# Values estimated by a neural network for known or invented materials

We ran ML-DFT (r2SCAN) on the PdCu4Ag(311) surface (F-43m) and found that its γ_surf is 1.60 J/m².